Estimates for ideal, clean interfaces

ML-r2SCAN+rVV10 gives Im-3m Ta(110) on Pnma LaGaO3(100) (remark: this method failed a lab check: work of separation) a work of separation of 2.89 J m-2.